Estimated by a model fitted to DFT

Task: estimate the ML-estimated HSE06 result for the F-on-O substitution and La at a site normally held by Hf on neighbouring sites in monoclinic HfO2 [P21/c].
Answer: binding energy for all-neutral constituents 5.35 eV

Q: What does ML-estimated HSE06 give for a nearest-neighbor pair of Se in place of one Si atom and a Ca_Si substitution in diamond cubic Si?
A: The binding energy evaluated at the valence band's top is 1.45 eV.

Task: estimate the ML-predicted HSE06 result for the Hf_Al-Na_Al complex in α-Al2O3 [R-3c].
Answer: energy gain upon Hf_Al(+1) + Na_Al(-1) → Hf_Al–Na_Al(0) 0.93 eV